Machine-learning estimates, not calculations

At the ML-predicted r2SCAN+rVV10 level, Sc (0001) on ZrSi (111) (remark: this method has passed no lab check, and failed one on pairs that react) shows a work of separation W$_{sep}$ of 3.03 J/m². At the ML-predicted r2SCAN+rVV10 level, hexagonal Ta$_{5}$N$_{6}$ (0001) on cubic HfRu (111) shows a work of separation W$_{sep}$ of 3.57 J/m². At the ML-predicted r2SCAN+rVV10 level, cubic ScB$_{12}$ (110) on cubic Sc$_{3}$InN (110) shows a work of separation W$_{sep}$ of 3.54 J/m². At the ML-predicted r2SCAN+rVV10 level, Im-3m Mo(100) on Pnma Ir3Si4(100) shows a work of separation W$_{sep}$ of 5.05 J/m². According to ML-predicted r2SCAN+rVV10, monoclinic CoGe (110) on monoclinic Pd$_{7}$Se$_{2}$ (001) has a work of separation W$_{sep}$ of 2.87 J/m². At the ML-predicted r2SCAN+rVV10 level, Pbcn FeAl3Si2(110) on R-3m KLaTe2(01-12) (remark: this method failed a lab check: work of separation) shows a work of separation W$_{sep}$ of 0.74 J/m². According to ML-predicted r2SCAN+rVV10, cubic ScAl$_{3}$ (111) on cubic ThN (111) has a work of separation W$_{sep}$ of 2.61 J/m². At the ML-predicted r2SCAN+rVV10 level, tetragonal MoSi$_{2}$ (001) on orthorhombic Ag$_{2}$BaSnS$_{4}$ (001) (remark: this method failed a lab check: work of separation) shows a work of separation W$_{sep}$ of 1.16 J/m². At the ML-predicted r2SCAN+rVV10 level, orthorhombic HfSi (210) on tetragonal Mo$_{5}$Ge$_{3}$ (110) shows a work of separation W$_{sep}$ of 3.19 J/m². According to ML-predicted r2SCAN+rVV10, rhombohedral KErTe$_{2}$ (10$\bar{1}$4) on orthorhombic Ag$_{3}$PSe$_{4}$ (010) has a work of separation W$_{sep}$ of 0.4 J/m². At the ML-predicted r2SCAN+rVV10 level, tetragonal TaRu (101) on orthorhombic Sr$_{2}$GeSe$_{4}$ (010) (remark: this method failed a lab check: work of separation) shows a work of separation W$_{sep}$ of 1.62 J/m². At the ML-predicted r2SCAN+rVV10 level, tetragonal TiSb$_{2}$ (110) on tetragonal MgF$_{2}$ (100) (remark: this method failed a lab check: work of separation) shows a work of separation W$_{sep}$ of 0.84 J/m². At the ML-predicted r2SCAN+rVV10 level, Imm2 Cu2GeTe3(010) on I4/mcm Ni2B(211) shows a work of separation W$_{sep}$ of 1.77 J/m². According to ML-predicted r2SCAN+rVV10, Pm-3m MgAg(100) on Pm-3m ScPt3(111) has a work of separation W$_{sep}$ of 2.96 J/m². At the ML-predicted r2SCAN+rVV10 level, cubic TmTl (111) on cubic KF (100) (remark: this method failed a lab check: work of separation) shows a work of separation W$_{sep}$ of 0.58 J/m². According to ML-predicted r2SCAN+rVV10, P6422 TaSi2(0001) on I4/mmm In(001) has a work of separation W$_{sep}$ of 1.83 J/m². At the ML-predicted r2SCAN+rVV10 level, hexagonal Pd$_{2}$Si (11$\bar{2}$1) on tetragonal W$_{5}$Si$_{3}$ (101) shows a work of separation W$_{sep}$ of 3.48 J/m². At the ML-predicted r2SCAN+rVV10 level, cubic LaPb$_{3}$ (111) on rhombohedral Ba$_{3}$Nb$_{2}$O$_{8}$ (0001) (remark: this method failed a lab check: work of separation) shows a work of separation W$_{sep}$ of 0.54 J/m². According to ML-predicted r2SCAN+rVV10, cubic CoAl$_{2}$O$_{4}$ (111) on orthorhombic Ca$_{2}$SnO$_{4}$ (010) has a work of separation W$_{sep}$ of 1.93 J/m². At the ML-predicted r2SCAN+rVV10 level, cubic NiAl (110) on trigonal Ba$_{5}$Ta$_{4}$O$_{15}$ (0001) (remark: this method failed a lab check: work of separation) shows a work of separation W$_{sep}$ of 0.4 J/m². According to ML-predicted r2SCAN+rVV10, cubic Ag (110) on orthorhombic ScSi (010) has a work of separation W$_{sep}$ of 2.29 J/m². At the ML-predicted r2SCAN+rVV10 level, orthorhombic TiSi (001) on orthorhombic Ni$_{2}$Si (001) shows a work of separation W$_{sep}$ of 3.53 J/m². According to ML-predicted r2SCAN+rVV10, rhombohedral CuAlO$_{2}$ (01$\bar{1}$2) on cubic BaSnO$_{3}$ (110) has a work of separation W$_{sep}$ of 1.65 J/m². At the ML-predicted r2SCAN+rVV10 level, cubic ZnGa$_{2}$O$_{4}$ (110) on cubic Xe (110) shows a work of separation W$_{sep}$ of 0.29 J/m². According to ML-predicted r2SCAN+rVV10, cubic TiC (100) on orthorhombic Rb$_{2}$S$_{5}$ (001) (remark: this method failed a lab check: work of separation) has a work of separation W$_{sep}$ of 0.64 J/m². According to ML-predicted r2SCAN+rVV10, Pm-3m FeRh(110) on P4/mmm CoPt(100) has a work of separation W$_{sep}$ of 4.7 J/m². According to ML-predicted r2SCAN+rVV10, cubic NdPt$_{2}$ (100) on hexagonal Dy (10$\bar{1}$0) has a work of separation W$_{sep}$ of 3.42 J/m². At the ML-predicted r2SCAN+rVV10 level, cubic LaRu$_{2}$ (100) on tetragonal Ta$_{2}$Se (001) shows a work of separation W$_{sep}$ of 1.44 J/m². According to ML-predicted r2SCAN+rVV10, cubic SmRh (110) on tetragonal Mo$_{5}$Si$_{3}$ (110) has a work of separation W$_{sep}$ of 3.46 J/m². At the ML-predicted r2SCAN+rVV10 level, P63/mmc Tm(10-11) on Im-3m Nb(110) shows a work of separation W$_{sep}$ of 3.03 J/m². According to ML-predicted r2SCAN+rVV10, tetragonal Nb$_{4}$N$_{5}$ (100) on hexagonal Mo$_{2}$GaC (0001) has a work of separation W$_{sep}$ of 3.62 J/m². At the ML-predicted r2SCAN+rVV10 level, orthorhombic Nb$_{3}$B$_{4}$ (001) on monoclinic Ta$_{2}$O$_{5}$ (100) (remark: this method failed a lab check: work of separation) shows a work of separation W$_{sep}$ of 2.45 J/m².